Al2Gd6GeS14 (space group P3) by an ML model of an optimally tuned hybrid with spin-orbit coupling → estimated band gap 3.33 eV
Pb3Li4O8 (space group R-3m) by ML-HSE06 → estimated band gap 2.41 eV
In2Ag3SbSe6 (space group P-3m1) by ML-HSE06 → estimated band gap 0.00 eV
AlTeN3 (space group Pmc21) by ML-HSE06 → estimated band gap 2.18 eV